Q: What does ML-r²SCAN+rVV10 give for GaGeTe(0001) (R-3m)/CaPtF6(01-12) (R-3) (remark: this method failed a lab check)?
A: The W_sep is 0.20 J m-2.

Task: estimate the ML-r²SCAN+rVV10 result for SrAg5(10-10) (P6/mmm)/MgB9N(0001) (R-3m) (remark: this method failed a lab check).
Answer: W_sep 2.08 J m-2

Q: What does ML-r²SCAN+rVV10 give for Fm-3m GdSb(100) on P63/mmc PdTe(10-10) (remark: this method failed a lab check)?
A: The W_sep is 0.96 J m-2.

Task: estimate the ML-r²SCAN+rVV10 result for HoMg(110) (Pm-3m)/CdS(111)A (F-43m), coincidence cell 2 (remark: this method failed a lab check).
Answer: W_sep 2.19 J m-2

Q: What does ML-r²SCAN+rVV10 give for La2SiO5(100) (P21/c)/LiF(100) (Fm-3m) (remark: this method failed a lab check)?
A: The W_sep is 0.59 J m-2.

Q: What does ML-r²SCAN+rVV10 give for I4/mmm WSi2(001) on Fdd2 PtF4(100) (remark: this method failed a lab check)?
A: The W_sep is 3.92 J m-2.

Q: What does ML-r²SCAN+rVV10 give for V(110) (Im-3m)/LiC(101) (Immm) (remark: this method failed a lab check)?
A: The W_sep is 2.09 J m-2.

Task: estimate the ML-r²SCAN+rVV10 result for KBr(100) (Fm-3m)/SmSF(001) (P4/nmm) (remark: this method failed a lab check).
Answer: W_sep 0.42 J m-2

Q: What does ML-r²SCAN+rVV10 give for Pnnm RuSb2(010) on Cmc21 ZrGeTe4(010) (remark: this method failed a lab check)?
A: The W_sep is 0.39 J m-2.

Q: What does ML-r²SCAN+rVV10 give for Sr2TiO4(001) (I4/mmm)/CdGeAs2(100) (I-42d) (remark: this method failed a lab check)?
A: The W_sep is 0.76 J m-2.

Q: What does ML-r²SCAN+rVV10 give for PrScO3(001) (Pnma)/WS2(0001) (P63/mmc) (remark: this method failed a lab check)?
A: The W_sep is 0.41 J m-2.

Task: estimate the ML-r²SCAN+rVV10 result for Fm-3m NaCl(100) on R-3m CsICl2(12-32) (remark: this method failed a lab check).
Answer: W_sep 0.16 J m-2

Q: What does ML-r²SCAN+rVV10 give for Ni(110) (Fm-3m)/BiNbO4(010) (Pnna) (remark: this method failed a lab check)?
A: The W_sep is 1.51 J m-2.

Q: What does ML-r²SCAN+rVV10 give for Fm-3m BaF2(111) on C2/c SrSiO3(10-1) (remark: this method failed a lab check)?
A: The W_sep is 0.66 J m-2.

Task: estimate the ML-r²SCAN+rVV10 result for Ti2InN(0001) (P63/mmc)/NdGa2(10-12) (P6/mmm) (remark: this method failed a lab check).
Answer: W_sep 3.22 J m-2

Q: What does ML-r²SCAN+rVV10 give for Cmcm SrSn(010) on P42/mnm RuO2(110), fit 2 (remark: this method failed a lab check)?
A: The W_sep is 2.08 J m-2.

Task: estimate the ML-r²SCAN+rVV10 result for YGe3(010) (Cmcm)/Y3Al5O12(100) (Ia-3d) (remark: this method failed a lab check).
Answer: W_sep 1.74 J m-2

Q: What does ML-r²SCAN+rVV10 give for LiGa(110) (Fd-3m)/CaCN2(01-12) (R-3m) (remark: this method failed a lab check)?
A: The W_sep is 0.63 J m-2.

Task: estimate the ML-r²SCAN+rVV10 result for Pr2O2Se(01-11) (P-3m1)/YInO3(10-10) (P63cm) (remark: this method failed a lab check).
Answer: W_sep 1.28 J m-2

Q: What does ML-r²SCAN+rVV10 give for BAs(110) (F-43m)/NiF2(100) (P42/mnm) (remark: this method failed a lab check)?
A: The W_sep is 1.37 J m-2.

Task: estimate the ML-r²SCAN+rVV10 result for Ti2InN(0001) (P63/mmc)/InTaO4(010) (P2/c) (remark: this method failed a lab check).
Answer: W_sep 3.38 J m-2

Q: What does ML-r²SCAN+rVV10 give for PbTiO3(100) (Pm-3m)/MnAs(10-10) (P63/mmc) (remark: this method failed a lab check)?
A: The W_sep is 0.66 J m-2.

Q: What does ML-r²SCAN+rVV10 give for SrBi2O4(100) (C2/m)/LiZnP(110) (F-43m) (remark: this method failed a lab check)?
A: The W_sep is 0.51 J m-2.

Task: estimate the ML-r²SCAN+rVV10 result for V2C(010) (Pbcn)/PtF4(100) (Fdd2) (remark: this method failed a lab check).
Answer: W_sep 5.37 J m-2